formula	method	remark	effective work function (EWF) [eV]
largely disordered TaZn/a-Al2O3 stack	ML-r2SCAN	a learned potential made the glass; this method failed a lab check	3.90
PtMg on amorphous Al2O3	ML-r2SCAN	a learned potential made the glass; this method failed a lab check	3.72
Nb3Ni/a-HfSiO4 stack	ML-r2SCAN	a learned potential made the glass; this method failed a lab check	4.12
Au3Pt/a-HfO2 stack, with 4.5 interfacial O atoms per nm²	ML-r2SCAN	a learned potential made the glass; this method failed a lab check	6.27